Properties predicted by machine learning for possibly hypothetical materials (not simulated directly)

Task: estimate the ML-r2SCAN meta-GGA result for Er4RhIn (F-43m).
Answer: ε_2^inter(0.5 eV) 75

Q: What does ML-r2SCAN meta-GGA give for YPtCu (P-6m2)?
A: The ε_2^inter(0.5 eV) is 51.

Q: What does ML-r²SCAN+rVV10 give for Cr3LaSr3Te8 (R-3m)?
A: The ε_2^inter(0.5 eV) is 5.6.

Task: estimate the ML-r2SCAN meta-GGA result for Ga27In6Nb8V (Cm).
Answer: ε_2^inter(0.5 eV) 46

Task: estimate the ML-r2SCAN meta-GGA result for HfZn2 (P63/mmc).
Answer: ε_2^inter(0.5 eV) 52

Q: What does ML-r2SCAN meta-GGA give for FeNi2Pt33Zn8 (P1)?
A: The ε_2^inter(0.5 eV) is 133.

Task: estimate the ML-r2SCAN meta-GGA result for In2LaPd8 (C2/m).
Answer: ε_2^inter(0.5 eV) 73

Q: What does ML-r2SCAN meta-GGA give for La5MgSc6Sr (P-62m)?
A: The ε_2^inter(0.5 eV) is 81.

Q: What does ML-r2SCAN meta-GGA give for Rh2Ni4Bi (C2/m)?
A: The ε_2^inter(0.5 eV) is 105.

Q: What does ML-r²SCAN+rVV10 give for Bi3Sc6Te2Y2 (Immm)?
A: The ε_2^inter(0.5 eV) is 40.7.

Q: What does ML-r2SCAN meta-GGA give for FeIrMoSi (F-43m)?
A: The ε_2^inter(0.5 eV) is 36.1.

Task: estimate the ML-r2SCAN meta-GGA result for ScYZn17 (R3m).
Answer: ε_2^inter(0.5 eV) 102

Q: What does ML-r2SCAN meta-GGA give for GeLa2Ru (P2_1/m)?
A: The ε_2^inter(0.5 eV) is 50.

Task: estimate the ML-r2SCAN meta-GGA result for CaAu2Hf3 (C2/m).
Answer: ε_2^inter(0.5 eV) 55

Q: What does ML-r2SCAN meta-GGA give for Y5PtFe2 (Pbam)?
A: The ε_2^inter(0.5 eV) is 62.

Q: What does ML-r2SCAN meta-GGA give for PtRuTi (P6_3/mmc)?
A: The ε_2^inter(0.5 eV) is 47.

Q: What does ML-r2SCAN meta-GGA give for CrFeRu3VW (I4mm)?
A: The ε_2^inter(0.5 eV) is 66.

Q: What does ML-r2SCAN meta-GGA give for Ca2Zn4Te3P (P-4m2)?
A: The ε_2^inter(0.5 eV) is 5.3.

Task: estimate the ML-r2SCAN meta-GGA result for AuLiMg (Fmmm).
Answer: ε_2^inter(0.5 eV) 78

Q: What does ML-r2SCAN meta-GGA give for GaPt6Y (P4/mmm)?
A: The ε_2^inter(0.5 eV) is 33.4.

Q: What does ML-r2SCAN meta-GGA give for CuO4Ru (Cmcm)?
A: The ε_2^inter(0.5 eV) is 15.4.

Task: estimate the ML-r2SCAN meta-GGA result for Cu4AgIn (F-43m).
Answer: ε_2^inter(0.5 eV) 95

Task: estimate the ML-r2SCAN meta-GGA result for Cu2NbSi2 (I4/mmm).
Answer: ε_2^inter(0.5 eV) 36.4

Q: What does ML-r2SCAN meta-GGA give for Al2La2Sn (P4/mbm)?
A: The ε_2^inter(0.5 eV) is 46.

Task: estimate the ML-r2SCAN meta-GGA result for MoNi5Pt2 (I4/mmm).
Answer: ε_2^inter(0.5 eV) 128

Task: estimate the ML-r2SCAN meta-GGA result for Ge4La3Mg4 (Immm).
Answer: ε_2^inter(0.5 eV) 27.0

Task: estimate the ML-r2SCAN meta-GGA result for Pd2RhSn24Sr6 (I4/mmm).
Answer: ε_2^inter(0.5 eV) 124

Task: estimate the ML-r2SCAN meta-GGA result for Al5TaRh4 (P4/mmm).
Answer: ε_2^inter(0.5 eV) 49

Task: estimate the ML-r2SCAN meta-GGA result for Cu2Ni4Pd3Zn3 (C2).
Answer: ε_2^inter(0.5 eV) 76

Task: estimate the ML-r2SCAN meta-GGA result for Be13Hf (Fm-3c).
Answer: ε_2^inter(0.5 eV) 50

Q: What does ML-r2SCAN meta-GGA give for Fe9Ge8Ni5 (Immm)?
A: The ε_2^inter(0.5 eV) is 69.

Q: What does ML-r2SCAN meta-GGA give for La7Hf3Sn3BRh2 (R3)?
A: The ε_2^inter(0.5 eV) is 48.